Estimates, from a fitted model

Columns: ML-estimated polycrystalline bulk modulus [GPa]; ML-estimated highest phonon frequency [cm-1]; ML-estimated thermal conductivity λ [W/(cm K)]; ML-estimated melting point [K]; ML-estimated mean atomic volume [Å^3]
MnFe2Co9, 167 294 0.61 1600 11.57
Cs3Tl7Mo6O24, 25.2 903 0.009 980 19.71
SnCO3, 22.7 1527 0.035 730 14.62
BaPdF6, 46.2 591 0.014 910 14.28
PbHf0.1Ti0.9Fe0.008O3, 78 771 0.020 1400 12.96
rhombohedral Ba2Se0.95Te0.05 (R-3m, #166), 24.7 116 0.028 1500 41.4
MgF1.8Cl0.2, 89 565 0.073 1400 12.09
SrReH9, 26.5 2084 0.022 670 9.66